All values below are estimates from a machine-learned model of what the named method would give, not calculations or measurements. Some random noise has been added.

The short answer is that the surrogate HSE06 neutral-pair binding energy for interstitial Li immediately neighbouring As substituting for Cd in CdTe (F-43m) is about 0.2 eV.
The table lists the surrogate HSE06 binding energy for the nearest-neighbour pair of Cr occupying one Ge site and one Co atom in place of a host Ge atom in Ge (Fd-3m) (remark: all defects neutral) as 1.1 eV.
The short answer is that the surrogate HSE06 binding energy (drop in energy from two distant neutral defects to one neutral pair) for a single Mo atom replacing Si adjacent to one Ge atom in place of a host Si atom in silicon is 0.3 eV.
In the case of an empty Ga lattice site next to Pt on the In sublattice in In0.5Ga0.5As, with In and Ga in alternate (001) planes (the real alloy is mostly random) (remark: all defects neutral), the pairwise binding energy from surrogate HSE06 is about -0.18 eV.
We report the surrogate HSE06 pair binding energy (energy of the isolated neutral defects minus that of the neutral pair) for the Mo_i defect in the first coordination shell of interstitial Ta in LaAlO3 (R-3c) as 2.6 eV.
The predicted relaxed work of adhesion for the interface between CoAl(110) and rhombohedral MoB2-type MoB2(01-12) containing P at a coverage of 1/3 ML (remark: this method has passed no lab check, and failed one on pairs that react), using surrogate r2SCAN+rVV10, is 2.69 J/m2.
According to surrogate r2SCAN, the bulk-to-interface transfer energy (dopant energy at the best interface site minus that in the semiconductor) for the Sc interstitial at the interface that Ge(111) forms with Mo (remark: an idealized interface) equals -2.7 eV.
When Mg at a site normally held by Si at the interface of TiSe (relaxed from COD 1538229) on Si(001) (remark: an idealized interface) is treated with surrogate r2SCAN, the interfacial segregation energy (energy at the preferred interface site, taking the semiconductor interior as zero) is about -2.8 eV.
Next is Ge (Fd-3m) with the W interstitial sitting right next to substitutional In, where surrogate HSE06 puts the neutral-pair binding energy (positive when the pair is more stable than its separate neutral parts) at 1.24 eV.
According to surrogate HSE06, the pair binding energy (energy of the isolated neutral defects minus that of the neutral pair) for the 1NN complex of the S interstitial with the Te_O substitutional defect in ZnO (P63mc) equals -0.4 eV.
Method: surrogate HSE06; property: pair binding energy; structure: a single H interstitial and an interstitial Ag atom side by side in AlN (P63mc) (remark: all defects neutral); value: about 1.7 eV.
For Au at an interstitial site at the YGe/Si(001) interface (remark: an idealized interface), the segregation energy (minimum dopant energy over interface sites minus its energy within the semiconductor) at the surrogate r2SCAN level of theory is -2.4 eV.
With exchange and correlation described by surrogate HSE06, the neutral-pair binding energy for θ-Al2O3 with Zn at an interstitial site sitting right next to a single Hf interstitial is 0.26 eV.
Surrogate HSE06 | a complex of Ge occupying one Si site and a single Al interstitial at nearest-neighbour separation in silicon (remark: all defects neutral) | pair binding energy | 0.0 eV
At the surrogate HSE06 level, the association energy (energy released on pairing, with all species neutral) for a pair of adjacent defects in MoS2 (P63/mmc) comprising a single La atom replacing Mo and one O atom in place of a host S atom is about 0.9 eV.
